Estimated by a model fitted to DFT

wurtzite zinc monoxide, Si-Re pair (Si_Zn–Re_Zn)
functional: ML-predicted HSE06
E_bind (positive means attraction) for Re_Zn^2+ + Si_Zn^2+ ⇌ (Re_Zn–Si_Zn)^4+: -1.7 eV

cubic zinc(II) sulfide, vacancy-Mg pair (V_S–Mg_Zn)
functional: ML-HSE06
E_bind (positive means attraction) for neutral pair from neutral constituents: 0.3 eV

CuAu-I ordered GaInAs2, Ta-Al pair (Ta_Ga–Al_In), chemically ordered alloy
functional: ML-estimated HSE06
E_bind (positive means attraction) for Al_In^0 + Ta_Ga^+ ⇌ (Al_In–Ta_Ga)^+: -0.01 eV

beta-Si3N4 in P63/m, Ta on Si's site next to interstitial H
functional: estimated HSE06
E_bind (positive means attraction) for Ta_Si^+ + H_i^- ⇌ (Ta_Si–H_i)^0: 1.92 eV

baddeleyite (zirconium oxide), Mo-La pair (Mo_Zr–La_Zr)
functional: ML-predicted HSE06
E_bind (positive means attraction) for La_Zr^- + Mo_Zr^- ⇌ (La_Zr–Mo_Zr)^2-: -0.03 eV

zincblende SiGe in F-43m, Be-Be pair (Be_i–Be_i), chemically ordered alloy
functional: ML-predicted HSE06
E_bind (positive means attraction) for Be_i^0 + Be_i^2+ ⇌ (Be_i–Be_i)^2+: 0.94 eV

diamond cubic elemental silicon, Cr-As pair (Cr_i–As_Si)
functional: estimated HSE06
E_bind (positive means attraction) for As_Si^+ + Cr_i^0 ⇌ (As_Si–Cr_i)^+: 0.11 eV

wurtzite aluminium nitride in P6_3mc, Ga-As pair (Ga_Al–As_N)
functional: ML-HSE06
E_bind (positive means attraction) for As_N^2+ + Ga_Al^0 ⇌ (As_N–Ga_Al)^2+: 0.29 eV

α-Al2O3 in R-3c, N on O's site next to interstitial Na
functional: ML-estimated HSE06
E_bind (positive means attraction) for N_O^- + Na_i^- ⇌ (N_O–Na_i)^2-: 0.09 eV

zincblende gallium monoarsenide in F-43m, P-La pair (P_Ga–La_Ga)
functional: surrogate HSE06
E_bind (positive means attraction) for La_Ga^0 + P_Ga^2+ ⇌ (La_Ga–P_Ga)^2+: 0.27 eV

alpha-quartz SiO2 in P3221, As on O's site next to Na on Si's site
functional: estimated HSE06
E_bind (positive means attraction) for As_O^+ + Na_Si^0 ⇌ (As_O–Na_Si)^+: 7.42 eV

HfZrO4 (hafnium zirconate) in Pc, Fe-Ca pair (Fe_i–Ca_Hf), chemically ordered alloy
functional: ML-estimated HSE06
E_bind (positive means attraction) for Ca_Hf^2- + Fe_i^2- ⇌ (Ca_Hf–Fe_i)^4-: -0.12 eV